Estimates, from a fitted model

# ML-estimated room-temperature thermal conductivity [W/(m K)]; ML-estimated atomic volume [Å³]; ML-estimated Debye θ [kelvin]; ML-estimated incompressibility [GPa]; ML-estimated melting temperature [kelvins]
KFe(WO<sub>4</sub>)<sub>2</sub>, 2.60, 16.25, 270, 41.0, 1300
SrS<sub>3</sub>, 1.80, 22.6, 290, 41.6, 1100
KAg<sub>5</sub>Te<sub>3</sub>, 0.210, 26.1, 140, 36.1, 1000
RbLi5Te3, 1.99, 26.6, 230, 22.0, 1200
CuBiSBr<sub>2</sub>, 0.73, 24.7, 170, 34.3, 760
SiNi4As3, 19.0, 13.59, 350, 147, 1200
RbMgBi, 2.57, 35.2, 190, 22.8, 1100
In<sub>5</sub>GeSb<sub>3</sub>Te, 2.23, 32.5, 190, 47.0, 790
Na<sub>3</sub>InB<sub>2</sub>O<sub>6</sub>, 2.24, 11.29, 460, 74, 1500
Rb<sub>6</sub>Bi<sub>5</sub>As<sub>3</sub>O<sub>18</sub>, 0.96, 18.52, 220, 35.1, 1000
Ca4ErEu3O10, 2.71, 14.48, 410, 117, 2300
RbNa<sub>2</sub>, 35.5, 54.9, 110, 4.65, 380
RbDyTi<sub>2</sub>O<sub>6</sub> (Pm-3m), 2.80, 12.17, 510, 162, 1900
NdZn<sub>3</sub>As<sub>3</sub>, 2.32, 21.4, 290, 65, 1400
KZnBi, 2.11, 32.1, 170, 26.3, 910
Cd<sub>3</sub>BaTe<sub>4</sub>, 0.72, 33.8, 150, 31.4, 1200
KSbTe<sub>2</sub>, 0.80, 35.5, 160, 24.1, 910
TlS<sub>2</sub>P (P-1), 1.14, 25.0, 150, 18.1, 690
Sc<sub>2</sub>GaAgC<sub>2</sub>O<sub>9</sub>, 2.13, 11.61, 430, 114, 1400
Sr26Ni6Sn9Ge7, 0.77, 30.8, 230, 39.9, 1300
Ge<sub>0.52</sub>Pb<sub>0.48</sub>Se, 0.69, 26.0, 170, 39.1, 920
Ga1.98Cr0.02CuS3.5, 3.56, 19.85, 320, 66, 1400
SrBe2P2, 7.9, 17.25, 500, 76, 1900
KNdTeSe, 1.89, 33.6, 200, 32.7, 1600
Co2O3, 17.2, 8.95, 620, 236, 1800
SnTe<sub>3</sub>Pb, 0.62, 32.6, 150, 31.4, 860
K4SiF8, 1.17, 15.77, 320, 33.8, 990
Ca2.958Mn0.003Fe0.099Al1.8818Ga0.0582Si3O12, 6.9, 10.41, 820, 169, 1900
SrSbTe3, 0.88, 33.7, 170, 32.7, 990
Cr1.1Ga0.9O3, 6.6, 9.85, 630, 217, 2200
Ag<sub>3</sub>SbSe<sub>0.16</sub>S<sub>3.84</sub>, 0.377, 23.6, 170, 39.6, 890
TbSe<sub>3</sub>, 10.1, 24.0, 210, 51, 1400